Within ML-r²SCAN+rVV10, ZrC(100)/ML HfSe$_{2}$ is found to have an unrelaxed work of separation W$_{sep}$ of 0.69 J/m^2.
IrTe$_{2}$/ML SnO was studied in ML-r²SCAN+rVV10, where its unrelaxed work of separation W$_{sep}$ equals 0.32 J/m^2.
Within ML-r²SCAN+rVV10, NiSi$_{2}$(110)/ML BiOI is found to have an unrelaxed work of separation W$_{sep}$ of 0.29 J/m^2.
Within ML-r²SCAN+rVV10, Sb(0001)/ML PtS$_{2}$ is found to have an unrelaxed work of separation W$_{sep}$ of 0.26 J/m^2.